Estimated by a model fitted to DFT

tetragonal potassium tetrachloropalladate(II) (001) on top of cubic magnesium ditelluride (100) / estimated r2SCAN+rVV10 / work per unit area to separate the interface into two free surfaces: 0.23 J m-2
antifluorite dirhodium phosphide (110) on top of orthorhombic zinc germanium nitride (010) / estimated r2SCAN+rVV10 (remark: this method failed a lab check: work of separation) / work per unit area to separate the interface into two free surfaces: 2.19 J m-2
cubic lanthanum (111) on top of cubic lanthanum hexaboride (111) / estimated r2SCAN+rVV10 / work per unit area to separate the interface into two free surfaces: 2.13 J m-2
tantalum nitride (11-20) [P-62m] on top of cubic MgSe$_2$ (100) / estimated r2SCAN+rVV10 (remark: this method failed a lab check: work of separation) / work per unit area to separate the interface into two free surfaces: 0.89 J m-2